1. In0.375Al0.4375Ga0.1875As/GaP0.875As0.125 interface on InP(001): ML-HSE06 + spin-orbit coupling (remark: this method failed a lab check) barrier height for electrons going from In0.375Al0.4375Ga0.1875As to GaAs0.125P0.875 -0.08 eV
2. Al13O20 (C2/m): ML-r2SCAN meta-GGA predicted bandgap 0.04 eV
3. Fe2TiO4 (C2/m): ML-r2SCAN+U (remark: without LO-TO splitting) maximum zone-center phonon frequency (no LO-TO splitting) 670 cm^-1
4. Be2InSi2N5 (P21): ML-r2SCAN meta-GGA ΔEf -1.06 eV per atom